ML-r2SCAN gives a-Si$_{0.78}$B$_{0.17}$Zr$_{0.05}$O$_{1.915}$ (remark: a learned potential made the glass) an ε(0) of 4.03.
ML-r2SCAN predicts that a-Sn$_{0.53}$Al$_{0.34}$In$_{0.13}$O$_{1.765}$ (remark: a learned potential made the glass) has an ε(0) of 13.1.
ML-r2SCAN predicts that a-Hf$_{0.64}$Si$_{0.32}$Al$_{0.04}$O$_{1.98}$ (remark: a learned potential made the glass) has an ε(0) of 12.2.
ML-r2SCAN gives a-Ag$_{12}$Hf$_{14}$Te$_{74}$ (remark: a learned potential made the glass) an ε(0) of 31.4.